Surrogate-model predictions

Within ML-HSE06, the V_O-Na_i complex in quartz-type GeO2 is found to have a binding energy of the +3 complex of -0.97 eV.
Within ML-predicted HSE06, the Ba_Zr-Cl_i pair in monoclinic ZrO2 (P21/c) is found to have a binding energy (positive if they attract) (Ba_Zr(+1) + Cl_i(+2) → Ba_Zr–Cl_i(+3)) of 0.5 eV.